Formula; Symmetry; System; Theory; Result
MgPb2O5; Cc; temperature: 300; ML-r²SCAN; direction-averaged phonon thermal conductivity of the isotopically pure crystal at 300 K from the Boltzmann transport equation with r2SCAN 4.6 W m⁻¹ K⁻¹
Cs2S5; P212121; at 300 K; ML-r2SCAN+rVV10; isotopically pure lattice thermal conductivity 0.41 W m⁻¹ K⁻¹
Gd2RuO5; Pnma; -; ML-r²SCAN; direction-averaged phonon thermal conductivity of the isotopically pure crystal at 300 K from the Boltzmann transport equation with r2SCAN 6.4 W m⁻¹ K⁻¹
PtGa2Se4; Pnma; calculated at 300 K; ML-r²SCAN; isotopically pure lattice thermal conductivity 4.1 W m⁻¹ K⁻¹
Zn2GeO4 (zinc germanate); P4122; calculated at 300 K; ML-r²SCAN; isotopically pure lattice thermal conductivity 11.2 W m⁻¹ K⁻¹
Zn2CrAs3O8; Pca21; calculated at 300 K; ML-r2SCAN+U; isotopically pure lattice thermal conductivity 2.94 W m⁻¹ K⁻¹
BaZn4S5; I-4; temperature: 300; ML-r2SCAN+rVV10; direction-averaged phonon thermal conductivity of the isotopically pure crystal at 300 K from the Boltzmann transport equation with r2SCAN 2.36 W m⁻¹ K⁻¹
CuAlON; Pca21; -; ML-r²SCAN; direction-averaged phonon thermal conductivity of the isotopically pure crystal at 300 K from the Boltzmann transport equation with r2SCAN 10.9 W m⁻¹ K⁻¹
double perovskite Ba2SmSbO6; -; calculated at 300 K; ML-r²SCAN; isotopically pure lattice thermal conductivity 3.07 W m⁻¹ K⁻¹
Mg2SbN3; Cmc21; -; ML-r²SCAN; direction-averaged phonon thermal conductivity of the isotopically pure crystal at 300 K from the Boltzmann transport equation with r2SCAN 43 W m⁻¹ K⁻¹
LiHoNbTlO5; P21; calculated at 300 K; ML-r²SCAN; isotopically pure lattice thermal conductivity 1.46 W m⁻¹ K⁻¹
ZnTiSi2O7; Cmcm; -; ML-r²SCAN; direction-averaged phonon thermal conductivity of the isotopically pure crystal at 300 K from the Boltzmann transport equation with r2SCAN 4.6 W m⁻¹ K⁻¹
Sr6Se5Te; C2/m; calculated at 300 K; ML-r2SCAN+rVV10; isotopically pure lattice thermal conductivity 8.0 W m⁻¹ K⁻¹
YBiO4; C2/c; calculated at 300 K; ML-r²SCAN; isotopically pure lattice thermal conductivity 4.4 W m⁻¹ K⁻¹
BaCaZnP2; Cmc21; calculated at 300 K; ML-r2SCAN+rVV10; isotopically pure lattice thermal conductivity 2.64 W m⁻¹ K⁻¹
Cs2Au2Sn; Pc; -; ML-r²SCAN; direction-averaged phonon thermal conductivity of the isotopically pure crystal at 300 K from the Boltzmann transport equation with r2SCAN 0.273 W m⁻¹ K⁻¹
TiSiOF6; P1; at 300 K; ML-r2SCAN+rVV10; isotopically pure lattice thermal conductivity 2.79 W m⁻¹ K⁻¹
Lu2ZnS5; P42/mmc; calculated at 300 K; ML-r2SCAN+rVV10; isotopically pure lattice thermal conductivity 4.5 W m⁻¹ K⁻¹
BaSrZnO2F2; I4/mmm; at 300 K; ML-r²SCAN; isotopically pure lattice thermal conductivity 3.06 W m⁻¹ K⁻¹
Ca2Ti3O8; Pmmn; temperature: 300; ML-r²SCAN; direction-averaged phonon thermal conductivity of the isotopically pure crystal at 300 K from the Boltzmann transport equation with r2SCAN 4.3 W m⁻¹ K⁻¹
BaNb2WO6; P-62m; -; ML-r²SCAN; direction-averaged phonon thermal conductivity of the isotopically pure crystal at 300 K from the Boltzmann transport equation with r2SCAN 18.6 W m⁻¹ K⁻¹
Mg5AlGaTe8; Cc; -; ML-r²SCAN; direction-averaged phonon thermal conductivity of the isotopically pure crystal at 300 K from the Boltzmann transport equation with r2SCAN 3.8 W m⁻¹ K⁻¹
Sr3Sn2O7; I4/mmm; -; ML-r²SCAN; direction-averaged phonon thermal conductivity of the isotopically pure crystal at 300 K from the Boltzmann transport equation with r2SCAN 3.20 W m⁻¹ K⁻¹
Rb3Si2Ag2HgS7; P-1; -; ML-r2SCAN+rVV10; direction-averaged phonon thermal conductivity of the isotopically pure crystal at 300 K from the Boltzmann transport equation with r2SCAN 0.41 W m⁻¹ K⁻¹